Estimated by a model fitted to DFT

With ML-DFT-HSE06, we obtain for Be on Si's site next to interstitial N in 4H-SiC (P63mc) a binding energy (positive if they attract) (Be_Si(0) + N_i(+1) → Be_Si–N_i(+1)) of 3.28 eV.